1. SiSrON glass (23.8 at.% Si, 19.5 at.% Sr, 35.7 at.% O and 21 at.% N): ML-r²SCAN with HSE06's shift (remark: a learned potential made the glass; this method failed a lab check) predicted optical band gap (Tauc) 4.48 eV
2. Sb-Te-Ag glass (16 at.% Te and 7 at.% Ag, balance Sb): ML-r²SCAN with HSE06's shift (remark: a learned potential made the glass; this method failed a lab check) predicted optical band gap (Tauc) 0.27 eV
3. PBON glass (32.4 at.% P, 5.3 at.% B, 8.7 at.% O and 53.6 at.% N): ML-r²SCAN with HSE06's shift (remark: a learned potential made the glass; this method failed a lab check) predicted optical band gap (Tauc) 4.85 eV
4. lead tantalum silicon oxide glass (Pb0.63Ta0.32Si0.05O1.53): ML-r²SCAN with HSE06's shift (remark: a learned potential made the glass; this method failed a lab check) predicted optical band gap (Tauc) 3.51 eV